Neural-network predictions (not calculations)

At the ML-r2SCAN+rVV10 level, orthorhombic MgGaIO$_6$ (Iba2, orthorhombic) shows an effective mass of a hole (m*$_h$) of 4.2 mₑ.

At the ML-r2SCAN+U level, monoclinic Cr$_2$MnTeO$_6$ (C2/c, monoclinic) shows an effective mass of a hole (m*$_h$) of 7.0 mₑ.

According to ML-r2SCAN meta-GGA, orthorhombic Li$_2$PdP$_2$O$_7$ (Imma, orthorhombic) has an effective mass of a hole (m*$_h$) of 1.79 mₑ.

According to ML-r2SCAN+rVV10, Rb3I2Cl (P-3m1) has an effective mass of a hole (m*$_h$) of 3.3 mₑ.

At the ML-r2SCAN+rVV10 level, Cd3BeS4 (P-43m) shows an effective mass of a hole (m*$_h$) of 0.97 mₑ.

At the ML-r2SCAN+rVV10 level, Zr3Si17H20Cl2O8 (C2/m) shows an effective mass of a hole (m*$_h$) of 1.91 mₑ.

At the ML-r2SCAN meta-GGA level, orthorhombic KPdAlO$_4$ (Imma, orthorhombic) shows an effective mass of a hole (m*$_h$) of 2.43 mₑ.

At the ML-r2SCAN meta-GGA level, AlTiNbO6 (P42nm) shows an effective mass of a hole (m*$_h$) of 1.73 mₑ.

According to ML-r2SCAN+rVV10, tetragonal ZnGa$_2$Se$_4$ (I$\bar{4}$, tetragonal) has an effective mass of a hole (m*$_h$) of 0.73 mₑ.

At the ML-r2SCAN meta-GGA level, orthorhombic Lu$_2$CO$_5$ (Pnnm, orthorhombic) shows an effective mass of a hole (m*$_h$) of 2.88 mₑ.

At the ML-r2SCAN meta-GGA level, monoclinic LaCd$_3$SiAs$_3$P (P2$_1$/c, monoclinic) shows an effective mass of a hole (m*$_h$) of 0.57 mₑ.

At the ML-r2SCAN meta-GGA level, trigonal Ag$_2$MgS$_2$ (P$\bar{3}$m1, trigonal) shows an effective mass of a hole (m*$_h$) of 0.91 mₑ.

At the ML-r2SCAN meta-GGA level, monoclinic K$_3$Sc$_3$PoSe$_5$ (P2$_1$/m, monoclinic) shows an effective mass of a hole (m*$_h$) of 0.53 mₑ.

According to ML-r2SCAN meta-GGA, monoclinic Ag$_2$MgGeO$_4$ (C2/m, monoclinic) has an effective mass of a hole (m*$_h$) of 1.46 mₑ.

According to ML-r2SCAN meta-GGA, Cs7Mg9TiP7O32 (P21/m) has an effective mass of a hole (m*$_h$) of 17.0 mₑ.

According to an ML model of a calculation of effective masses (r2SCAN on HSE06's structure, without spin-orbit coupling), monoclinic BiS$_2$ (C2/m, monoclinic) has an average hole effective mass of 0.55 mₑ.

At the ML-r2SCAN meta-GGA level, trigonal Cs$_3$CaHg$_2$F$_9$ (P$\bar{3}$m1, trigonal) shows an effective mass of a hole (m*$_h$) of 1.98 mₑ.

According to ML-r2SCAN+rVV10, monoclinic C$_{10}$H$_{13}$N$_3$O$_3$ (P2$_1$, monoclinic) has an effective mass of a hole (m*$_h$) of 9.0 mₑ.

According to ML-r2SCAN+rVV10, orthorhombic K$_5$AuS$_2$I$_2$ (Pbam, orthorhombic) has an effective mass of a hole (m*$_h$) of 3.8 mₑ.

According to ML-r2SCAN+rVV10, trigonal Ca$_3$Au$_4$(BF$_4$)$_2$F$_{24}$ (P3, trigonal) has an effective mass of a hole (m*$_h$) of 27.3 mₑ.

According to ML-HSE06 with spin-orbit coupling where it matters, averaged at 300 K, over all directions, monoclinic K$_2$AuAsS$_4$ (P2$_1$/m, monoclinic) has an average effective mass of holes with the HSE06 hybrid functional of 0.88 mₑ.

According to ML-r2SCAN meta-GGA, triclinic K$_3$Na$_9$Ta$_3$SbO$_{16}$ (P$\bar{1}$, triclinic) has an effective mass of a hole (m*$_h$) of 17.1 mₑ.

According to ML-r2SCAN+rVV10, monoclinic Os$_3$PtF$_{17}$ (P2$_1$/c, monoclinic) has an effective mass of a hole (m*$_h$) of 21.7 mₑ.

At the ML-r2SCAN+rVV10 level, orthorhombic Na$_2$MnPoCl$_2$ (Cmc2$_1$, orthorhombic) shows an effective mass of a hole (m*$_h$) of 2.12 mₑ.

At the ML-r2SCAN meta-GGA level, CuThNS (R-3m) shows an effective mass of a hole (m*$_h$) of 1.50 mₑ.

At the ML-r2SCAN meta-GGA level, orthorhombic Al$_2$SiN$_3$ (Pnnm, orthorhombic) shows an effective mass of a hole (m*$_h$) of 1.13 mₑ.

At the ML-r2SCAN+rVV10 level, monoclinic YCrSbO$_6$ (Cc, monoclinic) shows an effective mass of a hole (m*$_h$) of 6.4 mₑ.

According to ML-r2SCAN meta-GGA, Al2In3GaO9 (C2/m) has an effective mass of a hole (m*$_h$) of 2.89 mₑ.

At the ML-r2SCAN+U level, monoclinic Sb$_2$MnHfO$_6$ (C2, monoclinic) shows an effective mass of a hole (m*$_h$) of 4.1 mₑ.

At the ML-r2SCAN+U level, KNaAs4O9·2H2O (C2/c) shows an effective mass of a hole (m*$_h$) of 9.6 mₑ.

At the ML-r2SCAN meta-GGA level, monoclinic Ra$_2$AcPuO$_6$ (P2$_1$/c, monoclinic) shows an effective mass of a hole (m*$_h$) of 7.5 mₑ.

According to ML-r2SCAN+rVV10, tetragonal Rb$_5$LiO$_2$Te (P4/mmm, tetragonal) has an effective mass of a hole (m*$_h$) of 2.66 mₑ.